Machine-learning estimates, not calculations

At the ML-estimated HSE06 level, an interstitial Cr atom and the Co interstitial side by side in silicon (remark: shallow levels aren't counted) shows a distance of the +2/+1 level below the conduction band of 0.71 eV.